Zn<sub>4</sub>Cu<sub>3</sub>Pd<sub>2</sub> (space group C2/m), (22-1) surface plane | ML-r2SCAN | E<sub>vac</sub> − E<sub>F</sub> 4.72 eV
hexagonal TaB<sub>2</sub> (10-12)/cubic CaF<sub>2</sub> (111) | ML-r2SCAN+rVV10 with HSE06 band edges (remark: this method failed a lab check) | E<sub>c</sub> − E<sub>F</sub> at the interface 2.62 eV
BaNbF7 (space group No. 11) | ML-HSE06 | high-frequency dielectric constant ε<sub>∞</sub> 2.41
Ca3Nd12ScCO22 (space group P-1), (103) surface | ML-r2SCAN | surface energy per unit area 0.95 J/m2
Ba8W7N24O (space group P1) | ML-r2SCAN | electronic dielectric permittivity ε<sub>el</sub> (r2SCAN meta-GGA) 6.28
BaGeAs<sub>2</sub> (space group I-42d), (110) surface plane | an ML model of the study of adsorption in HSE06+D4 (starting from r2SCAN's structures) | S adsorption energy (HSE06+D4) -0.99 eV
Sr3Ni4Zn4 (space group I-43m) | ML-r2SCAN | bulk modulus B 70 GPa
Zn0.5625Mg0.4375S0.8125Se0.1875/AlP on GaAs0.625P0.375(110) | ML-HSE06 + spin-orbit coupling (remark: this method failed a lab check) | barrier height for holes going from the first layer to the second layer -0.98 eV
Sr2CeTaO6 (space group P21/c) | ML-r2SCAN+U | shear modulus 58 GPa
AlAs/Cd0.1875Mg0.8125S0.4375Se0.5625 on InP(110) | ML-HSE06 + spin-orbit coupling (remark: this method failed a lab check) | barrier height for holes going from the first layer to the second layer 1.59 eV
Si0.125Ge0.875/In0.5Al0.5As on GaAs(001) | ML-HSE06 + spin-orbit coupling (remark: this method failed a lab check) | barrier height for holes going from the first layer to the second layer 0.61 eV
NH<sub>4</sub>VBr<sub>3</sub> (space group P6<sub>3</sub>) | ML-r2SCAN | effective mass of a hole (m*<sub>h</sub>) 12.1 m_0